Estimates for ideal, clean interfaces

[estimated r²SCAN+rVV10] Cr3C(010) [Pnma] grown on YRh2(111) [Fd-3m]: work of separation = 4.3 J/m²
[estimated r²SCAN+rVV10] MoC(10-10) [P-6m2] grown on RuAl(111) [Pm-3m]: work of separation = 4.83 J/m²
[estimated r²SCAN+rVV10] TiRe(110) [Pm-3m] grown on PmPo(100) [Fm-3m]: work of separation = 2.54 J/m²
[estimated r²SCAN+rVV10] Tc(0001) [P63/mmc] grown on Li2Se(111) [Fm-3m] (remark: this method failed a lab check: work of separation): work of separation = 0.95 J/m²
[estimated r²SCAN+rVV10] F-43m BAs(110) on P21/m TiS3(10-1): work of separation = 0.9 J/m²
[estimated r²SCAN+rVV10] Nb2B3(010) [Cmcm] grown on BaS(100) [Fm-3m] (remark: this method failed a lab check: work of separation): work of separation = 1.14 J/m²
[estimated r²SCAN+rVV10] Os(0001) [P63/mmc] grown on Ni3B(010) [Pnma]: work of separation = 5.35 J/m²
[estimated r²SCAN+rVV10] ZrSi(001) [Cmcm] grown on LaBO3(011) [Pnma] (remark: this method failed a lab check: work of separation): work of separation = 1.29 J/m²